MgSrCa14 (space group Amm2)
functional: ML-r2SCAN
plasma frequency: 2.76 eV

calcium manganite (CaMnO₃) (space group I4̄2m), (001) slab, from the bulk band edges
functional: ML-HSE06
ionization energy: 6.31 eV

ZrNi2Ga on ZnO(10-10)
functional: ML-r²SCAN with HSE06 band edges
remark: this method failed a lab check
electron barrier: -0.29 eV

NaZnBeAlS₄ (space group Pc)
functional: ML-r²SCAN, averaged at 300 K, over all directions
mean hole mass: 1.61 mₑ